{"formula": "CoNi₁₀Ir", "sg": "#65", "xc": "ML-r2SCAN", "absorption of a small sphere in water (700 to 1350 nm) [μm²/μm³]": 3.13}
{"formula": "Mg₄Pd₁₀WAu₅", "sg": "#123", "xc": "ML-r2SCAN", "absorption of a small sphere in water (700 to 1350 nm) [μm²/μm³]": 3.98}
{"formula": "Sc₂RhAg₃", "sg": "#166", "xc": "ML-r2SCAN", "absorption of a small sphere in water (700 to 1350 nm) [μm²/μm³]": 5.92}
{"formula": "Y₈Zn₃Ga₉Ag₄", "sg": "#10", "xc": "ML-r2SCAN", "absorption of a small sphere in water (700 to 1350 nm) [μm²/μm³]": 5.28}
{"formula": "ordered Ti₀.₅Zr₀.₅Ag₂", "sg": "#123", "xc": "ML-r2SCAN", "absorption of a small sphere in water (700 to 1350 nm) [μm²/μm³]": 4.78}
{"formula": "PrLa₃Sn₇", "sg": "#167", "xc": "ML-r2SCAN", "absorption of a small sphere in water (700 to 1350 nm) [μm²/μm³]": 4.49}
{"formula": "Ba₆ZnGa₂", "sg": "#217", "xc": "ML-r2SCAN", "absorption of a small sphere in water (700 to 1350 nm) [μm²/μm³]": 7.59}
{"formula": "Hf₄CuNi₅PdRh₄", "sg": "#166", "xc": "ML-r2SCAN", "absorption of a small sphere in water (700 to 1350 nm) [μm²/μm³]": 4.25}
{"formula": "TiZrB", "sg": "#15", "xc": "ML-r2SCAN", "absorption of a small sphere in water (700 to 1350 nm) [μm²/μm³]": 5.10}
{"formula": "Hf2Zr9Sc4C5N8", "sg": "Fm-3m", "xc": "ML-r2SCAN", "absorption of a small sphere in water (700 to 1350 nm) [μm²/μm³]": 7.78}
{"formula": "La₃Pd₂As₃", "sg": "#63", "xc": "ML-r2SCAN+rVV10", "absorption of a small sphere in water (700 to 1350 nm) [μm²/μm³]": 3.51}
{"formula": "ScGe₂Al₂", "sg": "#59", "xc": "ML-r2SCAN", "absorption of a small sphere in water (700 to 1350 nm) [μm²/μm³]": 3.95}